Estimated by a model fitted to DFT

ML-predicted r2SCAN+rVV10 predicts that CuPd(110) on InTaO4(010) (wolframite structure) (remark: this method failed a lab check: a work of adhesion's change between two substrates) has an interfacial cleavage energy of 1.51 J m⁻².
ML-predicted r2SCAN+rVV10 predicts that Ir (001)/NiGe (210) (remark: this method has passed no lab check, and failed one on pairs that react) has an interfacial cleavage energy of 3.97 J m⁻².
ML-predicted r2SCAN+rVV10 gives P-31m Li2ZrF6(20-21) on Pnma SrCaSn(100) a work of separation (WoS) of 0.31 J m⁻².
ML-predicted r2SCAN+rVV10 gives Fm-3m Na2S(110) on P42/mnm NiF2(110) a work of separation (WoS) of 1.12 J m⁻².
ML-predicted r2SCAN+rVV10 gives P63/m Nb3S4 (10-10) on top of I4/mmm TiH2 (101) a work of separation (WoS) of 1.42 J m⁻².
ML-predicted r2SCAN+rVV10 predicts that P21/m ZrTe3 (001) on top of Fd-3m MgCu2 (110) has a work of separation (WoS) of 1.26 J m⁻².
ML-predicted r2SCAN+rVV10 predicts that Pm-3m HfRu(110) on Pna21 ZnGeN2(010) (remark: this method failed a lab check: work of separation) has a work of separation (WoS) of 3.15 J m⁻².
ML-predicted r2SCAN+rVV10 predicts that F-43m CuI (111)B on top of P-3m1 SrZn2As2 (0001) has a work of separation (WoS) of 0.57 J m⁻².
ML-predicted r2SCAN+rVV10 gives Pm-3m TmTl (110) on top of Im-3m W (110) a work of separation (WoS) of 3.18 J m⁻².
ML-predicted r2SCAN+rVV10 predicts that Fd-3m YRh2 (100) on top of R-3m Sb2Te3 (0001) (remark: this method failed a lab check: work of separation) has a work of separation (WoS) of 2.27 J m⁻².
ML-predicted r2SCAN+rVV10 predicts that Pm-3m BaZrO3 (100) on top of I-42d MgGeP2 (001) has a work of separation (WoS) of 1.29 J m⁻².
ML-predicted r2SCAN+rVV10 gives Fd-3m ZrW2 (110) on top of Fm-3m Rb2Te (110) (remark: this method failed a lab check: work of separation) a work of separation (WoS) of 1.01 J m⁻².
ML-predicted r2SCAN+rVV10 gives Fd-3m Fe3O4 (111) on top of P63/mmc Ru (0001) a work of separation (WoS) of 3.18 J m⁻².
ML-predicted r2SCAN+rVV10 predicts that P-31c Ti6O(0001) on Pm-3m YZn(100) has a work of separation (WoS) of 3.37 J m⁻².
ML-predicted r2SCAN+rVV10 predicts that F-43m BAs (110) on top of R-3m KLaTe2 (10-14) has a work of separation (WoS) of 0.57 J m⁻².
ML-predicted r2SCAN+rVV10 gives Pt (001)/diamond-type C (110) (remark: this method failed its lab check) an interfacial cleavage energy of 4.36 J m⁻².
ML-predicted r2SCAN+rVV10 predicts that Fm-3m Cu (111) on top of R-3m Th3N4 (0001) (remark: this method failed a lab check: work of separation) has a work of separation (WoS) of 1.7 J m⁻².
ML-predicted r2SCAN+rVV10 gives Pbam Y4C5(010) on R3m MoS2(0001) (remark: this method failed a lab check: work of separation) a work of separation (WoS) of 1.12 J m⁻².
ML-predicted r2SCAN+rVV10 gives Pm-3m Cu3Au (100) on top of Fm-3m NaCl (100) (remark: this method failed a lab check: work of separation) a work of separation (WoS) of 0.45 J m⁻².
ML-predicted r2SCAN+rVV10 gives P63/mmc Be (10-10) on top of P63mc ZnO (10-10) (remark: this method failed a lab check: work of separation) a work of separation (WoS) of 2.13 J m⁻².
ML-predicted r2SCAN+rVV10 predicts that Im-3m Ta(100) on Fd-3m LaRh2(100) has a work of separation (WoS) of 4.11 J m⁻².
ML-predicted r2SCAN+rVV10 gives I4/mmm Pt2Si(100) on P-1 Nb2Se9(001) (remark: this method failed a lab check: work of separation) a work of separation (WoS) of 1.04 J m⁻².
ML-predicted r2SCAN+rVV10 gives P63/mmc Sr (0001) on top of P-3m1 Sc2C (0001) a work of separation (WoS) of 1.43 J m⁻².
ML-predicted r2SCAN+rVV10 gives P212121 GeF2(011) on Pnnm CaBr2(110) a work of separation (WoS) of 0.42 J m⁻².
ML-predicted r2SCAN+rVV10 gives Pm-3m NbRh3 (100) on top of Im-3m K (100) a work of separation (WoS) of 1.37 J m⁻².
ML-predicted r2SCAN+rVV10 predicts that Pm-3m YAg (111) on top of P-3m1 NiTe2 (0001) has a work of separation (WoS) of 2.36 J m⁻².
ML-predicted r2SCAN+rVV10 predicts that Cmm2 V2MoO8 (010) on top of R-3m RbTmS2 (10-14) has a work of separation (WoS) of 0.92 J m⁻².
ML-predicted r2SCAN+rVV10 predicts that Cmcm LaRh (111) on top of R-3m NaTmS2 (10-14) (remark: this method failed a lab check: work of separation) has a work of separation (WoS) of 1.22 J m⁻².
ML-predicted r2SCAN+rVV10 predicts that Rh(111) on OsO2(110) (rutile structure) (remark: this method has passed no lab check, and failed one on pairs that react) has an interfacial cleavage energy of 2.33 J m⁻².
ML-predicted r2SCAN+rVV10 predicts that P63/mmc PdTe (10-10) on top of Pnma CaZrO3 (001) (remark: this method failed a lab check: work of separation) has a work of separation (WoS) of 0.59 J m⁻².
ML-predicted r2SCAN+rVV10 predicts that Fm-3m TiN (100) on top of Pnnm OsSb2 (101) (remark: this method failed a lab check: work of separation) has a work of separation (WoS) of 1.41 J m⁻².
ML-predicted r2SCAN+rVV10 predicts that Fm-3m HoTe(100) on Pnma GaO2H(100) (remark: this method failed a lab check: work of separation) has a work of separation (WoS) of 0.74 J m⁻².